Rough figures, taken from calculations and perturbed at random.

The transition level above valence band (+1/0) that approximate DFT (r2SCAN) assigns to a substitutional Be impurity at the Al site paired with a substitutional Si impurity at the Al site (BeAl–SiAl) in wurtzite aluminum nitride is 0.0 eV.
The predicted transition level above valence band (0/-2) for a substitutional Zn impurity at the In site paired with a substitutional Zn impurity at the In site (ZnIn–ZnIn) in bixbyite indium(III) oxide, using approximate DFT (r2SCAN), is 0.95 eV.
Checked the approximate hybrid DFT (HSE06) transition level above valence band (-2/-3) for a substitutional F impurity at the O site paired with a Si vacancy (FO–VSi) in α-quartz silica (remark: F_O–v_Si(-3) may not be converged) and got about 5.4 eV.
Based on approximate hybrid DFT (HSE06), the transition level above valence band (0/-1) for O on C's site next to Ti on Si's site in 4H-SiC (P63mc) is estimated at 2.56 eV.
Question: For a substitutional N impurity at the O site (NO) in hexagonal lanthana (No. 164) (remark: N_O(+4) may not be converged; the host may rearrange around N_O(+2)), what is the transition level above valence band (+4/+2) in approximate PBE0? Answer: about 2.39 eV.
Checked the approximate DFT (r2SCAN) transition level above valence band (+1/0) for a substitutional Mg impurity at the Hf site paired with a substitutional Mg impurity at the Hf site (MgHf–MgHf) in baddeleyite-type hafnia (remark: the host may rearrange around Mg_Hf–Mg_Hf(+1); a lower state of Mg_Hf–Mg_Hf(+1) may be missing; the host may rearrange around Mg_Hf–Mg_Hf(0)) and got -0.40 eV.
Modelling a substitutional P impurity at the Se site paired with a substitutional Ta impurity at the W site (PSe–TaW) in 2H-tungsten diselenide with approximate DFT (r2SCAN), one finds that the transition level above valence band (-1/-2) is about 0.70 eV.
For the transition level above valence band (0/-1) of a substitutional La impurity at the Hf site paired with a substitutional Ta impurity at the Hf site (LaHf–TaHf) in HZO (HfZrO4) (No. 7, ordered arrangement of the alloy atoms), approximate PBE0 yields about 5.4 eV.
For reference, the approximate DFT (r2SCAN) transition level above valence band (-1/-2) for a tungsten divacancy (VW–VW) in 2H-tungsten disulfide (remark: v_W–v_W(-2) may not be converged; the host may rearrange around v_W–v_W(-1)) is about 0.5 eV.
For the H interstitial (H_i) in polar orthorhombic hafnia (No. 29), the transition level above valence band (+1/-1) expected from approximate DFT (r2SCAN) is 3.31 eV.
Using approximate hybrid DFT (HSE06), we find that the transition level above valence band (-1/-2) for La on Hf's site next to a vacancy of O in monoclinic HfO2 (P21/c) is 5.17 eV.
The approximate PBE0 result for the transition level above valence band (+1/0) of Ag on Zn's site next to In on Zn's site in wurtzite ZnO (P63mc) is about 1.65 eV.
